{"formula": "K3TaH8", "sg": "I-42m", "xc": "ML-r2SCAN", "E_f [eV per atom]": -0.32}
{"formula": "Pd3Tc/amorphous HfO2 interface", "xc": "ML-r2SCAN", "remark": "a learned potential made the glass", "work of separation W_sep without relaxation [J m-2]": 1.36}
{"formula": "Zr14Ti3V7N15", "sg": "P2_1/m", "case": "(100) slab", "xc": "ML-r2SCAN", "electron work function [eV]": 3.25}
{"formula": "Nb16Co3Ni3Pd2Pt6", "sg": "Pm", "xc": "ML-r2SCAN", "estimated band gap [eV]": 0.00}
{"formula": "Ni11Pd2Pt2Rh9", "sg": "I-43m", "xc": "ML-HSE06", "estimated band gap [eV]": 0.00}
{"formula": "non-crystalline Hf0.73B0.27OxNy (N/(N+O) = 0.5)", "xc": "ML-r²SCAN+rVV10", "remark": "a learned potential made the glass", "formation energy per atom [eV per atom]": -2.44}
{"formula": "CdAlPSe", "sg": "P3m1", "xc": "ML-r2SCAN", "E_f [eV per atom]": -0.71}
{"formula": "Ba3Bi4", "sg": "Fdd2", "xc": "ML-r²SCAN+rVV10", "estimated band gap [eV]": 0.10}
{"formula": "MgY3S4", "sg": "Pm-3m", "xc": "ML-r2SCAN", "modulus of rigidity [GPa]": 51}
{"formula": "tetragonal AgGaS2(110) contacted by β-Mo2N(101)", "xc": "ML-r²SCAN+rVV10 with HSE06 band edges", "remark": "this method failed a lab check", "Schottky barrier height for electrons [eV]": 0.74}
{"formula": "NaCd2InS4", "sg": "R32", "case": "(01-18) slab", "xc": "ML-r²SCAN+rVV10", "ionization energy [eV]": 5.84}
{"formula": "Zn3PO4", "sg": "Pmn21", "xc": "ML-r²SCAN+rVV10", "average electron effective mass [mₑ]": 0.60}
{"formula": "SrBa8Hg3S12", "sg": "P1", "case": "(-132) slab", "xc": "ML-r2SCAN", "specific surface energy [J m-2]": 0.44}
{"formula": "SrBe2P2", "sg": "I4/mmm", "case": "aluminum substituting for beryllium", "xc": "ML-r²SCAN+rVV10 with HSE06 band edges", "remark": "further charges may be stable", "donor level (+/0) above Ev [eV]": 1.23}
{"formula": "dibismuth tritelluride", "sg": "R-3m", "case": "(0001) slab", "xc": "ML-r²SCAN+rVV10", "ionization energy [eV]": 5.56}
{"formula": "BiRhSe", "sg": "P2_13", "case": "chlorine substituting for selenium", "xc": "ML-DD-RSH-CAM", "remark": "further charges may be stable", "donor level (+/0) above Ev [eV]": 0.59}
{"formula": "orthorhombic SrN6(011) on top of monoclinic ScAl3N4(010) [wurtzite (11-20)]", "xc": "ML-r²SCAN+rVV10", "remark": "this method failed a lab check", "work of separation W_sep [J m-2]": 0.86}
{"formula": "non-crystalline Al2O3-SiO2-MgO (34.8 mol% SiO2 and 13.6 mol% MgO, balance Al2O3)", "xc": "ML-r²SCAN with HSE06's shift", "remark": "a learned potential made the glass; this method failed a lab check", "estimated Tauc band gap [eV]": 5.74}
{"formula": "two-layer NiBr2", "xc": "ML-r²SCAN+rVV10", "remark": "this method failed a lab check", "ideal work of separation [J m-2]": 0.220}
{"formula": "hexagonal GaS(0001) covered by tetragonal AgGaS2(101)", "xc": "ML-r²SCAN+rVV10 with HSE06 band edges", "band offset VBM(film) − VBM(substrate) [eV]": 0.20}
{"formula": "GdMnAl4", "sg": "F-43m", "case": "(311) slab", "xc": "ML-r2SCAN", "specific surface energy [J m-2]": 1.24}
{"formula": "cubic BaZrO3(100) covered by trigonal SnS2(0001), coincidence cell 2", "xc": "ML-r²SCAN+rVV10 with HSE06 band edges", "band offset VBM(film) − VBM(substrate) [eV]": -0.93}
{"formula": "YTi2Pd8", "sg": "C2/m", "xc": "ML-r2SCAN", "E_f [eV per atom]": -0.66}
{"formula": "ZrPt8", "sg": "I4/mmm", "xc": "ML-r²SCAN+rVV10", "bulk modulus B0 [GPa]": 269}
{"formula": "SrNb2F12", "sg": "Pbam", "xc": "ML-r2SCAN", "effective mass of a hole (m*h) [mₑ]": 19.5}
{"formula": "Na4EuGe2S6", "sg": "C2", "case": "antisite europium on the sulfur sublattice", "xc": "an ML model of the study of a defect (r²SCAN, against HSE06's band edges)", "remark": "further charges may be stable", "formation energy of the defect with the Fermi level at mid-gap, under growth conditions that favour it [eV]": 2.67}
{"formula": "K2Ca6Si4O15", "sg": "P2/c", "case": "carbon substituting for oxygen, under the most favorable growth conditions for the defect", "xc": "ML-r²SCAN with HSE06 band edges", "remark": "further charges may be stable", "midgap formation energy [eV]": 3.36}
{"formula": "non-crystalline Ti0.77Pb0.17W0.06O1.89", "xc": "ML-r²SCAN+rVV10", "remark": "a learned potential made the glass", "ρ [g/cc]": 5.16}
{"formula": "W on 4H-SiC(000-1)", "xc": "ML-r²SCAN with HSE06 band edges", "remark": "this method failed a lab check", "Schottky barrier height for electrons [eV]": 1.31}
{"formula": "MgGa2 on GaN(000-1)", "xc": "ML-r²SCAN with HSE06 band edges", "remark": "this method failed a lab check", "Schottky barrier height for electrons [eV]": 0.32}
{"formula": "iridium", "sg": "Fm-3m", "case": "Zn as a dilute alloying solute", "xc": "ML-r2SCAN", "solution energy referenced to the solute's elemental chemical potential [eV]": -0.20}
{"formula": "non-crystalline Ga19S81", "xc": "ML-r²SCAN+D3", "remark": "a learned potential made the glass", "estimated band gap excluding tail states [eV]": 1.66}